Approximate values from a learned model.

crystal, space group, case, method, remark, result
In0.25Ga0.75As0.0625P0.9375/GaSb on InAs(110), -, -, ML-HSE06 with spin–orbit coupling, this method failed a lab check, hole barrier from the first layer into the second -0.60 eV
Nb5Si3 on an AlSb (001) substrate, -, -, ML-r2SCAN with HSE06 band edges, this method failed a lab check, electron barrier 1.00 eV
TiNb2MoO10, "P21, #4", -, ML-r²SCAN, without LO-TO splitting, highest zone-center phonon 1002 cm-1
MoSi2N4 monolayer supported on NiSi2 (111), -, -, ML-r2SCAN+rVV10, -, unrelaxed work of separation 0.31 J/m²
orthorhombic PtSi (100) on a cubic K2Te (111) substrate, -, -, ML-r2SCAN+rVV10 with HSE06 band edges, this method failed a lab check, electron barrier 0.99 eV
Cu2MnSiSe4, "I-42m, #121", at 300 K, ML-r²SCAN, -, isotopically pure lattice thermal conductivity 4.3 W/(m K)
amorphous Ta49Co32Bi19 oxide, -, -, ML-r2SCAN with HSE06's shift, a learned potential made the glass; this method failed a lab check, predicted Tauc gap 4.21 eV
zinc selenite, "Pbca, #61", at 300 K, ML-r²SCAN, -, isotopically pure lattice thermal conductivity 2.17 W/(m K)
"hexagonal NbSe2 (0001) on a monoclinic YTaO4 (010) substrate, coincidence cell 3", -, -, ML-r2SCAN+rVV10 with HSE06 band edges, this method failed a lab check, electron barrier 2.82 eV
"a-LaHfON (22.3 at.% La, 17.5 at.% Hf, 43.3 at.% O and 16.8 at.% N)", -, -, ML-r²SCAN, a learned potential made the glass, static dielectric constant 24.5
Ag2ZnSiTe4, "I-4, #82", "Ag vacancy, in the growth that favours it most", ML-r2SCAN+rVV10 with HSE06 band edges, further charges may be stable, formation energy with Fermi level in mid gap -0.20 eV
KNaCu6S4, "P-3m1, #164", -, ML-r2SCAN+rVV10, -, shear modulus 12.9 GPa
SnInRuAl, "F-43m, #216", -, ML-r²SCAN, -, formation energy -0.03 eV/atom
Zr4CuGe, "P4/mcc, #124", -, ML-r²SCAN, -, plasma frequency 2.90 eV
In0.75Al0.25As/GaAs on GaAs(001), -, -, ML-HSE06 with spin–orbit coupling, this method failed a lab check, hole barrier from the first layer into the second 0.14 eV
Cu2Ag5Au5, "C2/m, #12", (001)-oriented surface, ML-r²SCAN, -, work function 4.65 eV
Tl3In9GeS10, P3, -, ML-HSE06, -, electronic permittivity 7.52
Hf7VO16, Pbcn, -, ML-r²SCAN, -, shear modulus 92 GPa
"InAs/MgTe0.75Se0.25 interface, pseudomorphic on GaSb(110)", -, -, ML-HSE06 with spin–orbit coupling, this method failed a lab check, electron barrier from the first layer into the second 1.72 eV
LiAl2FeGe2O9, "P-1, #2", -, ML-r2SCAN+U, -, hole mass 9.7 m_e
Ba3Ta2GaO9, "P-1, #2", -, ML-r²SCAN, -, bulk modulus 158 GPa
"Ga0.5In0.5P/InP interface, pseudomorphic on GaAs(001)", -, -, ML-HSE06 with spin–orbit coupling, this method failed a lab check, electron barrier from the first layer into the second -0.33 eV
BeZnSi2As4, "I-4, #82", "Be vacancy, in the growth that favours it most", ML-r2SCAN with HSE06 band edges, further charges may be stable, formation energy with Fermi level in mid gap 1.02 eV
Au2RhIn, "P4/mmm, #123", (100)-oriented surface, ML-r²SCAN, -, work function 4.63 eV
NaDyF4, P1, -, ML-r²SCAN, 4f levels left out, predicted band gap 7.71 eV
InMo2O2Cl7, "P-1, #2", -, ML-HSE06, -, predicted band gap 2.32 eV
NbB2 on a H-terminated diamond (110) substrate, -, -, ML-r²SCAN, -, interface energy 1.46 J/m²
LaYTeO6, "P-31c, #163", -, ML-r²SCAN, -, hole mass 4.3 m_e
"In0.1875Al0.3125Ga0.5P/Si interface, pseudomorphic on In0.4375Ga0.5625As(001)", -, -, ML-HSE06 with spin–orbit coupling, this method failed a lab check, electron barrier from the first layer into the second -0.65 eV
NaBi3Te5, "C2/c, #15", -, ML-r2SCAN+rVV10, without LO-TO splitting, highest zone-center phonon 159 cm-1
Li3CaAl9In8Te4S24, "R3m, #160", (11-20)-oriented surface, ML-r2SCAN+rVV10, -, ionization potential 5.83 eV
Sr4AlMoO8, "Cmmm, #65", -, ML-r2SCAN+U and HSE06, -, electronic permittivity 4.01